# Neural-network predictions for real and hypothetical materials (not calculations)

* Tl2Fe3Te4 [Ibam]: ML-HSE06 estimated E_gap 1.20 eV
* Ra3Sr6EuNbO21 [P-1]: ML-HSE06 estimated E_gap 2.61 eV